Estimates for ideal, clean interfaces

Formula	Functional	Remark	Work of separation [J m⁻²]
P4/nmm PaAs2(001) on Pm-3m NbO(100)	ML-predicted r2SCAN+rVV10	-	2.3
W5Si3 (101) with a Li (110) overlayer	ML-predicted r2SCAN+rVV10	this method has passed no lab check, and failed one on pairs that react	2.3
P4/mmm FePt(100) on P-3m1 Ge2As2Te5(0001)	ML-predicted r2SCAN+rVV10	this method failed a lab check: work of separation	1.8
Ba3As14 (010) with a NbAs (001) overlayer	ML-predicted r2SCAN+rVV10	this method failed a lab check: work of separation	2.4
Rh (110) with a Be (10-11) overlayer	ML-predicted r2SCAN+rVV10	-	5.2
V3Si (111) with an AcH2 (111) overlayer	ML-predicted r2SCAN+rVV10	-	1.9
CuGaSe2 (110) with an Ir2P (111) overlayer	ML-predicted r2SCAN+rVV10	this method failed a lab check: work of separation	1.6
tetragonal YSi2 (001) with a NiMnSb (100) overlayer	ML-predicted r2SCAN+rVV10	-	3.7
I41/amd Sn(110) on Pnma Cr3C(011)	ML-predicted r2SCAN+rVV10	-	3
La2O2Se (01-11) with a HfRu (111) overlayer	ML-predicted r2SCAN+rVV10	this method failed a lab check: work of separation	1.8
La2BiO2 (101) with an Al (111) overlayer	ML-predicted r2SCAN+rVV10	-	1.3
Fm-3m YSe(100) on Pm-3m BaSnO3(110)	ML-predicted r2SCAN+rVV10	this method failed a lab check: work of separation	2.6
Ti4O5 (101) with a TiO (201) overlayer	ML-predicted r2SCAN+rVV10	-	2.5
As2SO6 (001) with a TiO2 (100) [P42/mnm] overlayer	ML-predicted r2SCAN+rVV10	-	0.5
Li3N (11-20) with a V3B4 (001) overlayer	ML-predicted r2SCAN+rVV10	this method failed a lab check: work of separation	2.9
P21/c Co2Al9(001) on C2/m SrBi2O4(100)	ML-predicted r2SCAN+rVV10	this method failed a lab check: work of separation	0.6
Ag2SeO4 (001) with a HoTl (111) overlayer	ML-predicted r2SCAN+rVV10	this method failed a lab check: work of separation	3.6
YSb (100) with a Mo2N (001) overlayer	ML-predicted r2SCAN+rVV10	-	2.9
rhombohedral MoS2 (0001) with a cubic ZrO2 (111) overlayer	ML-predicted r2SCAN+rVV10	-	0.4
Pm-3m TbMg(100) on I-42d CuGaSe2(110)	ML-predicted r2SCAN+rVV10	this method failed a lab check: work of separation	2.5
hexagonal GaN (0001)B with a Ti2C (111) overlayer	ML-predicted r2SCAN+rVV10	this method failed a lab check: work of separation	4.8
Pt6Si5 (001) with a TaSb2 (10-1) overlayer	ML-predicted r2SCAN+rVV10	-	1.8
ThSe2 (101) with a HfH2 (101) overlayer	ML-predicted r2SCAN+rVV10	this method failed a lab check: work of separation	0.9
SrZn2P2 (10-11) with a Hf3Te2 (001) overlayer	ML-predicted r2SCAN+rVV10	this method failed a lab check: work of separation	0.4